RhSn on InP(001) / ML-r²SCAN with HSE06 band edges (remark: this method failed a lab check) / electron barrier: 0.38 eV
LiLaF4 (I41/a) / ML-r²SCAN0 / static permittivity: 8.7
praseodymium oxychloride (P4/nmm) / ML-DFT (r2SCAN) / energy of formation: -3.40 eV per atom
Rb$_2$Sr$_2$FeN$_4$(210) (P4/mmm) / ML-r²SCAN+rVV10 / surface energy: 0.59 J/m²
tetragonal Bi$_2$O$_2$Se(101) with a tetragonal SnO$_2$(100) overlayer / ML-r²SCAN+rVV10 with HSE06 band edges / valence offset (film less substrate): -3.07 eV
Na$_4$La$_3$NpS$_8$ (R-3m) / ML-DFT (r2SCAN) / estimated band gap: 1.13 eV
In0.8125Ga0.1875P/In0.125Al0.875As0.8125Sb0.1875 on InP(001) / ML-HSE06 + spin-orbit coupling (remark: this method failed a lab check) / hole barrier from the first layer into the second: -0.21 eV
Ca$_2$Mg$_4$Ta$_3$Mo$_3$O$_{18}$ (I4$_1$md) / ML-r²SCAN+U / energy of formation: -2.88 eV per atom
Be2(YO3)F (R-3c) / ML-DFT (r2SCAN) / hole mass: 1.67 m_e
LiBa4Pu3O12 (P63/mmc) / ML-r²SCAN+U and HSE06 / static permittivity: 21.8
amorphous S39Sc31Y23Ti7 oxynitride with 36% N / ML-DFT (r2SCAN) (remark: a learned potential made the glass) / estimated gap with tail states: 2.43 eV
a-Te$_{0.66}$As$_{0.29}$Ge$_{0.05}$ / ML-hybrid DFT (HSE06) (remark: a learned potential made the glass) / estimated gap without tail states: 1.30 eV
KTa0.25Sb0.75O3/PbTi0.25Ge0.75O3 on LaAl0.25In0.75O3(001) / an ML model of a dielectric-dependent hybrid + spin-orbit coupling (remark: this method failed a lab check) / hole barrier from the first layer into the second: -1.21 eV
AgCuF$_3$ (P2$_1$/c) / ML-r²SCAN+U and HSE06 / static permittivity: 7.6
SbF3 (Pmmn) / ML-DFT (r2SCAN) / mean electron mass: 1.05 electron masses
Li2ZnGeS4 (Pmn21), (010) face / ML-r²SCAN+rVV10 / ionization potential: 6.06 eV
a-Te$_{0.54}$P$_{0.31}$Ge$_{0.15}$ / ML-r²SCAN with HSE06's shift (remark: a learned potential made the glass; this method failed a lab check) / estimated Tauc gap: 0.54 eV
a-K$_{0.7}$B$_{0.16}$Na$_{0.1}$Ge$_{0.04}$O$_{0.72}$ / ML-r²SCAN+rVV10 (remark: a learned potential made the glass) / density: 2.96 g/cm³
amorphous Sr40As35Ta25 oxide / an ML model of a learned potential / density: 5.11 g/cm³
Si0.71875Ge0.28125/Ge on Si0.25Ge0.65625Sn0.09375(110) / ML-HSE06 + spin-orbit coupling (remark: this method failed a lab check) / electron barrier from the first layer into the second: 0.26 eV
largely disordered CaW/a-SiO$_2$ interface / ML-DFT (r2SCAN) (remark: a learned potential made the glass; this method failed a lab check) / effective work function: 2.97 eV
HfZrIn$_2$C$_2$N$_2$ (Cm) / ML-DFT (r2SCAN) / electronic permittivity by r2SCAN: 10.9
Ba$_3$Pd$_2$Zn$_4$ (C2/m) / ML-DFT (r2SCAN) / plasma frequency: 3.56 eV
Sr7Hf3ZrB6O24 (P4/nmm) / ML-DFT (r2SCAN) / shear modulus: 85 GPa
In$_4$Co$_3$GePb(11-20) (P6$_3$/mmc) / ML-DFT (r2SCAN) / work function: 4.17 eV
BaNi/a-SiO$_2$ interface / ML-DFT (r2SCAN) (remark: a learned potential made the glass) / unrelaxed work of separation: 2.09 J/m²
Ta4Tc10Mo6C6N9 (P4mm), (110) surface / ML-DFT (r2SCAN) / surface energy: 2.68 J/m²
MgNiCuSn (I-43m), Mg–Ni antisite pair, charge: 0 / ML-DFT (r2SCAN) / energy to exchange two nearby atoms: 1.13 eV
SbO(AsO$_4$) (Pnma), (101)-oriented surface / ML-r²SCAN+rVV10 / ionization potential: 7.59 eV
a-Nb$_{0.8}$Si$_{0.11}$Ta$_{0.09}$O$_x$ / ML-DFT (r2SCAN) (remark: a learned potential made the glass) / static dielectric constant: 19.9
PtV$_2$Te$_4$ (C2/m) / ML-r²SCAN+rVV10 / shear modulus: 35.6 GPa
InAs0.9375Sb0.0625/Al0.125Ga0.875Sb on InAs(110) / ML-HSE06 + spin-orbit coupling (remark: this method failed a lab check) / electron barrier from the first layer into the second: 1.02 eV